* Mn2Cu3Si2Au (P4/mmm, no. 123): ML-r2SCAN unscreened plasma energy of the conduction electrons 4.20 eV
* Sc2PtZn3 (Fmmm): ML-r2SCAN unscreened plasma energy of the conduction electrons 4.33 eV
* Ti4RhZn (P4/mmm, no. 123): ML-r2SCAN unscreened plasma energy of the conduction electrons 3.49 eV
* Rh2CuAg (P4/mmm, no. 123): ML-r2SCAN unscreened plasma energy of the conduction electrons 5.64 eV
* Ta2FeIrAl4 (Amm2, no. 38): ML-r2SCAN unscreened plasma energy of the conduction electrons 2.51 eV
* Ga4Rh2Ag (I41md): ML-r2SCAN unscreened plasma energy of the conduction electrons 4.32 eV
* Ag3Np2SnSe6 (R-3m, no. 166): ML-r2SCAN unscreened plasma energy of the conduction electrons 1.39 eV
* Y3Cu3RhZn2 (P-62m, no. 189): ML-r2SCAN unscreened plasma energy of the conduction electrons 3.86 eV
* SmMnGe2 (Cmcm, no. 63): ML-r2SCAN unscreened plasma energy of the conduction electrons 2.42 eV
* Zr10AgAu (Pmmn): ML-r2SCAN unscreened plasma energy of the conduction electrons 2.72 eV
* Sc4InGaN2 (P-6m2, no. 187): ML-r2SCAN unscreened plasma energy of the conduction electrons 4.10 eV
* SrBeIn2Sn (C2, no. 5): ML-r2SCAN unscreened plasma energy of the conduction electrons 3.07 eV
* Pt4CuP10 (R3m, no. 160): ML-r2SCAN unscreened plasma energy of the conduction electrons 2.60 eV
* Sr3Rh7Si2 (R-3m, no. 166): ML-r2SCAN unscreened plasma energy of the conduction electrons 2.81 eV
* CdV6Se8 (R-3, no. 148): ML-r2SCAN unscreened plasma energy of the conduction electrons 1.01 eV
* Ca5TiZn5Co6Ni4 (Cmmm, no. 65): ML-r2SCAN unscreened plasma energy of the conduction electrons 2.81 eV
* In4Pt2Au (R-3m, no. 166): ML-r2SCAN unscreened plasma energy of the conduction electrons 6.59 eV
* Sn2PtCr3 (P63/mmc, no. 194): ML-r2SCAN unscreened plasma energy of the conduction electrons 2.45 eV
* MnPd4In (C2/m): ML-r2SCAN unscreened plasma energy of the conduction electrons 5.10 eV
* MgCuAuIn (F-43m, no. 216): ML-r2SCAN unscreened plasma energy of the conduction electrons 7.99 eV
* LaRuIrSi2 (I-4m2): ML-r2SCAN unscreened plasma energy of the conduction electrons 4.38 eV
* Y6CoAl5 (Cmmm): ML-r2SCAN unscreened plasma energy of the conduction electrons 2.47 eV
* ScNi4Pd (F-43m): ML-r2SCAN unscreened plasma energy of the conduction electrons 3.58 eV
* Hf22Sc12S6N17 (P42/mmc, no. 131): ML-r2SCAN unscreened plasma energy of the conduction electrons 3.03 eV